Q: What does ML-r²SCAN+rVV10 give for Li2Ca3Zn2P4 (space group P-3m1)?
A: The average LTC at room temperature excluding isotope scattering, from r2SCAN Boltzmann transport calculations is 4.8 W m-1 K-1.

Q: What does ML-r²SCAN+rVV10 give for AuAlSnTe4 (space group C2)?
A: The average LTC at room temperature excluding isotope scattering, from r2SCAN Boltzmann transport calculations is 1.14 W m-1 K-1.

Q: What does ML-r²SCAN+rVV10 give for C12H14I6N2 (space group P-1) (temperature: 300)?
A: The average LTC at room temperature excluding isotope scattering, from r2SCAN Boltzmann transport calculations is 1.06 W m-1 K-1.

Task: estimate the ML-r²SCAN result for SrAcAlTiO6 (space group P4/nmm).
Answer: average LTC at room temperature excluding isotope scattering, from r2SCAN Boltzmann transport calculations 7.5 W m-1 K-1

Q: What does ML-r²SCAN+rVV10 give for Sr4SiP4 (space group P-43n)?
A: The average LTC at room temperature excluding isotope scattering, from r2SCAN Boltzmann transport calculations is 3.7 W m-1 K-1.

Task: estimate the ML-r²SCAN result for KRbNb2O6 (space group P1) (at 300 K).
Answer: lattice contribution to thermal conductivity in the isotopically pure limit 2.24 W m-1 K-1

Q: What does ML-r²SCAN give for Ba2CrNpS6 (space group C2/m) (at 300 K)?
A: The lattice contribution to thermal conductivity in the isotopically pure limit is 1.80 W m-1 K-1.

Task: estimate the ML-r²SCAN+rVV10 result for Al2IrSe2S2 (space group P-3m1) (at 300 K).
Answer: lattice contribution to thermal conductivity in the isotopically pure limit 21.6 W m-1 K-1

Q: What does ML-r²SCAN give for beta-ZrNI?
A: The average LTC at room temperature excluding isotope scattering, from r2SCAN Boltzmann transport calculations is 10.9 W m-1 K-1.

Q: What does ML-r²SCAN give for ZnHf2O5 (space group Cmcm) (at 300 K)?
A: The lattice contribution to thermal conductivity in the isotopically pure limit is 4.3 W m-1 K-1.

Q: What does ML-r²SCAN give for MgGaAsS (space group R3m) (at 300 K)?
A: The lattice contribution to thermal conductivity in the isotopically pure limit is 24.5 W m-1 K-1.

Q: What does ML-r²SCAN+rVV10 give for Cs2CaAgSb5 (space group C2) (at 300 K)?
A: The lattice contribution to thermal conductivity in the isotopically pure limit is 0.44 W m-1 K-1.